Calculated results with some random noise added

According to approximate HSE06, a nitrogen-for-oxygen substitution paired with an yttrium-for-lanthanum substitution in A-La<sub>2</sub>O<sub>3</sub> (remark: the host may rearrange around N_O–Y_La(+4); N_O(+4) may not be converged) has a binding energy (positive if they attract) (N_O(+4) + Y_La(0) → N_O–Y_La(+4)) of 0.22 eV.